compound  method  remark  result
a-Ta₀.₉Ba₀.₁O₁.₇₁N₀.₄₃/4H-SiC interface  ML-r²SCAN with hybrid band edges  a learned potential made the glass; this method failed a lab check  electron barrier height -0.06 eV
ScCu₂Ga/c-BN(110)  ML-r²SCAN with HSE06 band edges  this method failed a lab check  electron injection barrier 2.82 eV